Machine-learning estimates, not calculations

Within ML-predicted DFT-HSE06, Hf on Si's site next to Sr on Si's site in α-quartz SiO2 (P3221) (remark: shallow levels aren't counted) is found to have an E_CBM - E(1-/0) of 4.83 eV.
Within surrogate DFT-HSE06, a defect pair of a Ga vacancy and a Li interstitial (V_{Ga}–Li_{i}) in GaN (remark: shallow levels aren't counted) is found to have an E_CBM - E(1-/0) of 2.15 eV.
A defect pair of a Be-for-Si substitution and a Cl-for-C substitution (Be_{Si}–Cl_{C}) in beta-SiC was studied in estimated DFT-HSE06 (remark: shallow levels aren't counted), where its E_CBM - E(1-/1+) equals 0.01 eV.
A defect pair of a P-for-O substitution and a W-for-Hf substitution (P_{O}–W_{Hf}) in HfZrO4 (Pc) (compositionally ordered alloy) was studied in ML-DFT-HSE06 (remark: shallow levels aren't counted), where its E_CBM - E(1-/0) equals 1.65 eV.